According to ML-r2SCAN with HSE06's shift, a-Si-Zr-O (cation ratio Si:Zr = 84:16) (remark: a learned potential made the glass; this method failed a lab check) has a predicted Tauc band gap of 6.11 eV. According to an ML model of a dielectric-dependent hybrid with spin–orbit coupling, the β-Al$_{0.75}$In$_{0.5}$Ga$_{0.75}$O$_3$–β-AlGaO$_3$ heterointerface, coherently strained to (010)-oriented β-Al$_{1.25}$Ga$_{0.75}$O$_3$ (remark: this method failed a lab check) has a barrier height for holes going from β-Al$_{0.75}$In$_{0.5}$Ga$_{0.75}$O$_3$ to β-AlGaO$_3$ of 0.15 eV. At the ML model of a learned potential level, amorphous Ti36Sr29Se27Ta8 oxide shows a density of 4.56 g/cm³. At the ML-r2SCAN with HSE06 band edges level, a missing sulfur atom in ZnAg$_2$GeS$_4$ in Pc, No. 7 (at the allowed chemical potentials that minimize its formation energy) (remark: further charges may be stable) shows a formation energy ΔE$_f$ with the Fermi level at the center of the bandgap of 1.49 eV. At the ML-DFT (r2SCAN) level, Ba6YZr3Os2O18 in P4mm shows a formation energy per atom of -3.02 eV atom⁻¹. According to an ML model of the study of a defect (r2SCAN, against HSE06's band edges), N on Se's site in Ca2Se3O8 in P63mc (remark: further charges may be stable) has a defect formation energy for a midgap Fermi level, minimized over the allowed atomic chemical potentials of 3.08 eV. According to ML-r2SCAN+rVV10, without spin-orbit coupling, averaged at 300 K, over all directions, LuGaSrSe$_4$ in P4/nbm, No. 125 has a mean hole effective mass m$_h$* of 0.73 m₀. At the ML-DFT (r2SCAN) level, Al solute in W at 800 K shows a free energy of solute segregation to grain boundaries of -0.54 eV. According to ML-HSE06 on a learned potential's paths, selenium interstitial migration in gallium(III) selenide (Ga$_2$Se$_3$) in P6$_1$, No. 169 (path: the easiest) has an activation energy for migration of 0.38 eV. According to ML-r2SCAN+rVV10, Sr8BiSb5 in I-4 has a bulk modulus B$_0$ of 35.0 GPa. According to ML-HSE06 with spin–orbit coupling, the Al$_{0.3125}$Ga$_{0.6875}$As$_{0.3125}$Sb$_{0.6875}$–Al$_{0.875}$In$_{0.125}$Sb heterointerface, coherently strained to (001)-oriented In$_{0.625}$Al$_{0.375}$As (remark: this method failed a lab check) has a barrier height for electrons going from Al$_{0.3125}$Ga$_{0.6875}$As$_{0.3125}$Sb$_{0.6875}$ to In$_{0.125}$Al$_{0.875}$Sb of 0.04 eV. At the ML-r2SCAN with HSE06 band edges level, a missing selenium atom in InGaAg$_2$Se$_4$ in I-4, No. 82 (at the allowed chemical potentials that minimize its formation energy) (remark: further charges may be stable) shows a formation energy ΔE$_f$ with the Fermi level at the center of the bandgap of 1.73 eV. According to ML-r2SCAN+rVV10, PtSrBa$_2$ in Cmmm, No. 65 has a predicted band gap E$_g$ of 0.00 eV. At the ML-DFT (r2SCAN) level, CaZnNb$_4$ in P4/mcc, No. 124 shows a shear modulus G of 39.8 GPa. At the ML-r2SCAN+rVV10 with HSE06 band edges level, vanadium on the beryllium site in beryllium selenide (BeSe) in P3$_2$21, No. 154 (remark: further charges may be stable) shows an ε(+/0) − E$_v$ of 1.21 eV. At the ML-r2SCAN+rVV10 level, Ir$_2$Si(010) grown on Sr$_2$GeS$_4$(100) [Ama2] (remark: this method failed a lab check) shows a work of separation of 1.17 J m⁻². At the ML-DFT (r2SCAN) level, the (211) surface of HfOs in Pm-3m shows a vacuum work function of 3.72 eV. According to ML-DFT (r2SCAN), SrSn2F6 in C2/c has a hole effective mass m$_h$* of 2.45 m₀. At the ML-r2SCAN+rVV10 with HSE06 band edges level, the TbZn(100)/BaHfN$_2$(001) contact (remark: this method failed a lab check; 4f levels left out) shows an electron injection barrier of 0.32 eV. At the ML-RPBE level, the (001) face of Y$_2$SnSe$_4$ in P2/m, No. 10 shows a DFT-RPBE adsorption energy E$_{ads}$ of O of 1.30 eV. At the ML-DFT (r2SCAN) level, Ir$_4$In$_2$GeAs$_3$ in P-4m2, No. 115 shows a plasma frequency of 3.54 eV. According to ML-hybrid DFT (HSE06), TaVTe3 in P21/m has a predicted band gap E$_g$ of 0.00 eV. According to ML-DFT (r2SCAN), Ta$_3$Al in I4/m, No. 87 (remark: without LO-TO splitting) has an ω$_{max}$(Γ) of 307 cm⁻¹. According to ML-r2SCAN+rVV10, Zn$_4$Si$_3$Se$_3$S$_7$ in Ima2, No. 46 (temperature: 300) has a directionally averaged lattice thermal conductivity κ$_l$ at room temperature for a monoisotopic composition (Peierls–Boltzmann equation, r2SCAN) of 5.2 W/(m·K). According to ML-r2SCAN+rVV10 with HSE06 band edges, Pd(111)/BaWO$_4$(101) has an electron injection barrier of 3.23 eV. At the ML model of a dielectric-dependent hybrid with spin–orbit coupling level, the β-Ga$_{1.25}$Al$_{0.75}$O$_3$–β-Ga$_{0.75}$Al$_{1.25}$O$_3$ heterointerface, coherently strained to (001)-oriented β-Ga$_2$O$_3$ (remark: this method failed a lab check) shows a barrier height for holes going from β-Al$_{0.75}$Ga$_{1.25}$O$_3$ to β-Al$_{1.25}$Ga$_{0.75}$O$_3$ of 0.14 eV. According to ML-DFT (r2SCAN), Cu$_3$FeRa$_2$Ge$_4$ in P-4m2, No. 115 has a predicted band gap E$_g$ of 0.00 eV. According to ML-r2SCAN+rVV10 with HSE06 band edges, the 1L-α-In$_2$Se$_3$ (tetrahedral In down)/Os(0001) interface (remark: this method failed a lab check) has an electron injection barrier of 0.13 eV. At the ML-r2SCAN+rVV10 level, C6H8CuSb3O2 in P21 shows a shear modulus G of 7.3 GPa. According to ML-r2SCAN and r2SCAN+rVV10, protactinium pentabromide (PaBr$_5$) in C2/c, No. 15 has an ion-clamped dielectric constant of 3.88. At the ML-DFT (r2SCAN) level, a pair of Mn_Rh and Rh_Mn antisite defects in AuMnRhHf in Pmmm, No. 47 (charge: 0) shows a defect formation energy E$_{form}$ of a closely spaced antisite pair of 0.49 eV. According to ML-r2SCAN+rVV10, amorphous lanthanum zirconium silicon oxide (Zr/(La+Zr+Si) = 0.36, Si/(La+Zr+Si) = 0.07) (remark: a learned potential made the glass) has a modulus of elasticity of 95 GPa.